Machine-learning estimates, not calculations

[ML-estimated r2SCAN+rVV10] Im-3m Fe(110)/I-42m Cu2ZnGeSe4(101) interface (remark: this method failed a lab check: work of separation): interfacial work of separation = 2.57 J/m²
[ML-estimated r2SCAN+rVV10] P63/mmc Tc(0001) on Im-3m Li(100): interfacial work of separation = 2.23 J/m²
[ML-estimated r2SCAN+rVV10] Pa-3 FeS2(100)/I-4 Cu2ZnSnS4(001) interface: interfacial work of separation = 0.93 J/m²
[ML-estimated r2SCAN+rVV10] Pm-3m Pd3Sn(111)/I4/mcm Ta2Ni(110) interface: interfacial work of separation = 4.33 J/m²
[ML-estimated r2SCAN+rVV10] P6_3/mmc C(0001)/R3m ZrCl2(0001) interface (remark: this method failed a lab check: work of separation): interfacial work of separation = 0.22 J/m²
[ML-estimated r2SCAN+rVV10] Pm-3m ScRh3(110)/Ibam SiS2(010) interface (remark: this method failed a lab check: work of separation): interfacial work of separation = 1.84 J/m²
[ML-estimated r2SCAN+rVV10] Pnma CuSbS2(100)/Fm-3m SrO(100) interface: interfacial work of separation = 0.6 J/m²
[ML-estimated r2SCAN+rVV10] Pm-3m LaPb3(100)/I4_1md NbAs(103) interface: interfacial work of separation = 1.65 J/m²
[ML-estimated r2SCAN+rVV10] Fm-3m Pd(100) on Fd-3m YIr2(111): interfacial work of separation = 4.23 J/m²
[ML-estimated r2SCAN+rVV10] P6_3/mmc Ti2GaN(0001)/Pm-3m HfRu(111) interface: interfacial work of separation = 4.87 J/m²
[ML-estimated r2SCAN+rVV10] I4/mmm TiGa3(001) on Fm-3m PtIn2(111): interfacial work of separation = 1.96 J/m²
[ML-estimated r2SCAN+rVV10] P6/mmm HfB2(10-11)/Fm-3m Cu(111) interface: interfacial work of separation = 3.45 J/m²
[ML-estimated r2SCAN+rVV10] I4/mcm V5Si3(110)/I-42d SiO2(001) interface (remark: this method failed a lab check: work of separation): interfacial work of separation = 2.48 J/m²
[ML-estimated r2SCAN+rVV10] Ti(0001)/Mn5Si3-type Ti5Si3(10−10) (remark: this method has passed no lab check, and failed one on pairs that react): interfacial work of separation = 4.32 J/m²
[ML-estimated r2SCAN+rVV10] P6_3/mmc Hf(10-10)/Fm-3m SrS(100) interface (remark: this method failed a lab check: work of separation): interfacial work of separation = 1.3 J/m²
[ML-estimated r2SCAN+rVV10] P2_12_12 Pd7Se4(010)/Pm-3m Cu3Au(100) interface: interfacial work of separation = 2.69 J/m²